Compound & Functional & Remark & Hole barrier from the first layer into the second [eV] \\
\hline
In0.1875Ga0.8125As0.1875Sb0.8125/In0.5625Al0.375Ga0.0625As0.625P0.375 on GaSb(001) & ML-HSE06+SOC & this method failed a lab check & 0.64 \\
GaP0.125Sb0.875/GaSb on Zn0.125Mg0.875Se(001) & ML-HSE06+SOC & this method failed a lab check & -0.14 \\
In0.5Ga0.5P0.875Sb0.125/Zn0.125Cd0.875S0.25Se0.75 on Zn0.25Mg0.75Se(110) & ML-HSE06+SOC & this method failed a lab check & 0.77 \\
In0.75Al0.25As/In0.5Al0.125Ga0.375Sb on GaSb(001) & ML-HSE06+SOC & this method failed a lab check & -0.75 \\
Al$_{x}$Ga$_{1-x}$As (x = 0.8125)/In$_{x}$Ga$_{1-x}$P (x = 0.5) heterojunction on GaAs(001) & ML-HSE06+SOC & this method failed a lab check & 0.02 \\
AlAs$_{1-x}$Sb$_{x}$ (x = 0.5)/GaAs heterojunction on InP(001) & ML-HSE06+SOC & this method failed a lab check & -0.22 \\
Al$_{0.0625}$Ga$_{0.9375}$As$_{0.5625}$Sb$_{0.4375}$/Cd$_{x}$Mg$_{1-x}$Se (x = 0.1875) heterojunction on InP(001) & ML-HSE06+SOC & this method failed a lab check & 1.96 \\
Al0.8125Ga0.1875As/Hg0.5625Zn0.3125Cd0.125S on ZnSe(001) & ML-HSE06+SOC & this method failed a lab check & 0.55 \\
GaAs0.8125P0.1875/Si0.875Ge0.0625Sn0.0625 on Si0.625Ge0.375(001) & ML-HSE06+SOC & this method failed a lab check & 0.09 \\
AlAs$_{1-x}$Sb$_{x}$ (x = 0.125)/In$_{0.25}$Al$_{0.1875}$Ga$_{0.5625}$As heterojunction on InAs(001) & ML-HSE06+SOC & this method failed a lab check & -0.24 \\
Si$_{1-x}$Ge$_{x}$ (x = 0.875)/Si$_{1-x}$Ge$_{x}$ (x = 0.625) heterojunction on Si(001) & ML-HSE06+SOC & this method failed a lab check & 0.26 \\
In0.25Al0.75As0.8125Sb0.1875/Al0.625Ga0.375As0.3125Sb0.6875 on GaAs(001) & ML-HSE06+SOC & this method failed a lab check & -0.59 \\
MgSe$_{1-x}$Te$_{x}$ (x = 0.25)/Zn$_{x}$Mg$_{1-x}$Te (x = 0.3125) heterojunction on ZnTe(001) & ML-HSE06+SOC & this method failed a lab check & -0.82 \\
Si$_{1-x}$Ge$_{x}$ (x = 0.5625)/Si$_{1-x}$Ge$_{x}$ (x = 0.28125) heterojunction on Si$_{0.5}$Ge$_{0.5}$(001) & ML-HSE06+SOC & this method failed a lab check & 0.19 \\
In0.9375Al0.0625As/InP on AlSb(001) & ML-HSE06+SOC & this method failed a lab check & 0.20 \\
In0.8125Ga0.1875As/In0.25Ga0.75As0.25P0.25Sb0.5 on Zn0.625Cd0.375Se(001) & ML-HSE06+SOC & this method failed a lab check & -0.32 \\
GaP/In$_{0.5625}$Al$_{0.4375}$As$_{0.6875}$P$_{0.3125}$ heterojunction on In$_{0.1875}$Al$_{0.8125}$P(001) & ML-HSE06+SOC & this method failed a lab check & -0.28 \\
Al$_{x}$Ga$_{1-x}$As (x = 0.125)/Al$_{x}$Ga$_{1-x}$P (x = 0.875) heterojunction on AlP(110) & ML-HSE06+SOC & this method failed a lab check & 1.22 \\
Hg$_{x}$Cd$_{1-x}$S (x = 0.0625)/In$_{0.375}$Al$_{0.625}$As$_{0.6875}$Sb$_{0.3125}$ heterojunction on GaSb(001) & ML-HSE06+SOC & this method failed a lab check & -1.26 \\
GaAs0.8125Sb0.1875/GaAs on Al0.5625Ga0.4375P(001) & ML-HSE06+SOC & this method failed a lab check & 0.34 \\
In$_{x}$Ga$_{1-x}$P (x = 0.5)/In$_{x}$Ga$_{1-x}$As (x = 0.625) heterojunction on GaAs(001) & ML-HSE06+SOC & this method failed a lab check & -0.69 \\
Al$_{x}$Ga$_{1-x}$As (x = 0.125)/In$_{0.5625}$Al$_{0.25}$Ga$_{0.1875}$As$_{0.1875}$P$_{0.8125}$ heterojunction on GaAs(001) & ML-HSE06+SOC & this method failed a lab check & 0.38 \\
In$_{x}$Al$_{1-x}$Sb (x = 0.5625)/Al$_{x}$Ga$_{1-x}$As (x = 0.5) heterojunction on AlAs$_{0.9375}$P$_{0.0625}$(001) & ML-HSE06+SOC & this method failed a lab check & 1.41 \\
In$_{x}$Ga$_{1-x}$As (x = 0.5625)/In$_{0.375}$Al$_{0.5625}$Ga$_{0.0625}$As heterojunction on In$_{0.1875}$Al$_{0.8125}$P(001) & ML-HSE06+SOC & this method failed a lab check & 0.37 \\